{"formula": "amorphous La0.52Hf0.42Si0.06Ox", "xc": "ML-r²SCAN with HSE06's shift", "remark": "a learned potential made the glass; this method failed a lab check", "predicted Eg (Tauc) [eV]": 5.46}
{"formula": "amorphous B76Si24 oxynitride with 19% N", "xc": "ML-r²SCAN with HSE06's shift", "remark": "a learned potential made the glass; this method failed a lab check", "predicted Eg (Tauc) [eV]": 5.67}
{"formula": "amorphous germanium boron oxynitride (Ge0.75B0.25O1.483N0.262)", "xc": "ML-r²SCAN with HSE06's shift", "remark": "a learned potential made the glass; this method failed a lab check", "predicted Eg (Tauc) [eV]": 4.33}
{"formula": "amorphous Mg0.64Al0.36Ox", "xc": "ML-r²SCAN with HSE06's shift", "remark": "a learned potential made the glass; this method failed a lab check", "predicted Eg (Tauc) [eV]": 4.58}
{"formula": "amorphous barium hafnium oxynitride (Ba0.54Hf0.46O0.67N0.527)", "xc": "ML-r²SCAN with HSE06's shift", "remark": "a learned potential made the glass; this method failed a lab check", "predicted Eg (Tauc) [eV]": 2.98}
{"formula": "amorphous Ti0.67Nb0.21Zr0.12Ox", "xc": "ML-r²SCAN with HSE06's shift", "remark": "a learned potential made the glass; this method failed a lab check", "predicted Eg (Tauc) [eV]": 4.07}
{"formula": "amorphous Nb–In–Te (30 at.% Nb, 15 at.% In and 55 at.% Te)", "xc": "ML-r²SCAN with HSE06's shift", "remark": "a learned potential made the glass; this method failed a lab check", "predicted Eg (Tauc) [eV]": 1.21}
{"formula": "amorphous BTaOx (B:Ta = 90:10)", "xc": "ML-r²SCAN with HSE06's shift", "remark": "a learned potential made the glass; this method failed a lab check", "predicted Eg (Tauc) [eV]": 5.80}
{"formula": "amorphous La0.58Si0.42Ox", "xc": "ML-r²SCAN with HSE06's shift", "remark": "a learned potential made the glass; this method failed a lab check", "predicted Eg (Tauc) [eV]": 6.01}
{"formula": "amorphous Sb29As32Sn13Se26", "xc": "ML-r²SCAN with HSE06's shift", "remark": "a learned potential made the glass; this method failed a lab check", "predicted Eg (Tauc) [eV]": 0.38}
{"formula": "amorphous silicon phosphorus oxynitride (Si0.86P0.14O0.731N0.893)", "xc": "ML-r²SCAN with HSE06's shift", "remark": "a learned potential made the glass; this method failed a lab check", "predicted Eg (Tauc) [eV]": 5.07}
{"formula": "amorphous Zr0.54Bi0.22Ti0.17Hf0.07Ox", "xc": "ML-r²SCAN with HSE06's shift", "remark": "a learned potential made the glass; this method failed a lab check", "predicted Eg (Tauc) [eV]": 3.98}
{"formula": "amorphous tungsten hafnium lutetium oxynitride (W0.43Hf0.33Lu0.24O0.924N0.924)", "xc": "ML-r²SCAN with HSE06's shift", "remark": "a learned potential made the glass; this method failed a lab check", "predicted Eg (Tauc) [eV]": 3.07}
{"formula": "amorphous Ga12In7Te39S42", "xc": "ML-r²SCAN with HSE06's shift", "remark": "a learned potential made the glass; this method failed a lab check", "predicted Eg (Tauc) [eV]": 0.73}
{"formula": "amorphous Hf78Zr22 oxynitride with 47% N", "xc": "ML-r²SCAN with HSE06's shift", "remark": "a learned potential made the glass; this method failed a lab check", "predicted Eg (Tauc) [eV]": 3.17}
{"formula": "amorphous tungsten aluminum oxynitride (W0.89Al0.11O1.134N1.134)", "xc": "ML-r²SCAN with HSE06's shift", "remark": "a learned potential made the glass; this method failed a lab check", "predicted Eg (Tauc) [eV]": 2.95}
{"formula": "amorphous B56Mg27Ga17 oxide", "xc": "ML-r²SCAN with HSE06's shift", "remark": "a learned potential made the glass; this method failed a lab check", "predicted Eg (Tauc) [eV]": 5.64}
{"formula": "Bi–In–Si glass (56 at.% Bi, 12 at.% In and 32 at.% Si)", "xc": "ML-r²SCAN with HSE06's shift", "remark": "a learned potential made the glass; this method failed a lab check", "predicted Eg (Tauc) [eV]": 0.63}
{"formula": "amorphous silicon zirconium oxynitride (Si0.6Zr0.4O0.819N0.787)", "xc": "ML-r²SCAN with HSE06's shift", "remark": "a learned potential made the glass; this method failed a lab check", "predicted Eg (Tauc) [eV]": 3.64}
{"formula": "amorphous La66Sc23Zr11 oxide", "xc": "ML-r²SCAN with HSE06's shift", "remark": "a learned potential made the glass; this method failed a lab check", "predicted Eg (Tauc) [eV]": 5.11}
{"formula": "amorphous Al–As–Te–S (12 at.% Al, 12 at.% As, 6 at.% Te and 70 at.% S)", "xc": "ML-r²SCAN with HSE06's shift", "remark": "a learned potential made the glass; this method failed a lab check", "predicted Eg (Tauc) [eV]": 1.66}
{"formula": "amorphous Y–Te–Se (11 at.% Y, 27 at.% Te and 62 at.% Se)", "xc": "ML-r²SCAN with HSE06's shift", "remark": "a learned potential made the glass; this method failed a lab check", "predicted Eg (Tauc) [eV]": 1.00}
{"formula": "amorphous Ta0.57Si0.27Hf0.16Ox", "xc": "ML-r²SCAN with HSE06's shift", "remark": "a learned potential made the glass; this method failed a lab check", "predicted Eg (Tauc) [eV]": 4.93}
{"formula": "amorphous Si73Ta27 oxide", "xc": "ML-r²SCAN with HSE06's shift", "remark": "a learned potential made the glass; this method failed a lab check", "predicted Eg (Tauc) [eV]": 5.40}
{"formula": "amorphous Ga–Si–Se (27 at.% Ga, 7 at.% Si and 66 at.% Se)", "xc": "ML-r²SCAN with HSE06's shift", "remark": "a learned potential made the glass; this method failed a lab check", "predicted Eg (Tauc) [eV]": 1.75}
{"formula": "amorphous HfGeOx (Hf:Ge = 55:45)", "xc": "ML-r²SCAN with HSE06's shift", "remark": "a learned potential made the glass; this method failed a lab check", "predicted Eg (Tauc) [eV]": 5.12}
{"formula": "amorphous Mo63Al37 oxynitride with 30% N", "xc": "ML-r²SCAN with HSE06's shift", "remark": "a learned potential made the glass; this method failed a lab check", "predicted Eg (Tauc) [eV]": 3.28}
{"formula": "amorphous silicon tungsten oxynitride (Si0.8W0.2O1.193N0.671)", "xc": "ML-r²SCAN with HSE06's shift", "remark": "a learned potential made the glass; this method failed a lab check", "predicted Eg (Tauc) [eV]": 3.72}
{"formula": "amorphous Ge0.39Sn0.35In0.26Ox", "xc": "ML-r²SCAN with HSE06's shift", "remark": "a learned potential made the glass; this method failed a lab check", "predicted Eg (Tauc) [eV]": 2.67}
{"formula": "amorphous In–Ge–Te (14 at.% In, 54 at.% Ge and 32 at.% Te)", "xc": "ML-r²SCAN with HSE06's shift", "remark": "a learned potential made the glass; this method failed a lab check", "predicted Eg (Tauc) [eV]": 0.30}
{"formula": "amorphous silicon boron hafnium tungsten oxynitride (Si0.58B0.15Hf0.14W0.13O1.027N0.685)", "xc": "ML-r²SCAN with HSE06's shift", "remark": "a learned potential made the glass; this method failed a lab check", "predicted Eg (Tauc) [eV]": 3.82}
{"formula": "amorphous Hf0.35Te0.32Ta0.19Nb0.14Ox", "xc": "ML-r²SCAN with HSE06's shift", "remark": "a learned potential made the glass; this method failed a lab check", "predicted Eg (Tauc) [eV]": 4.05}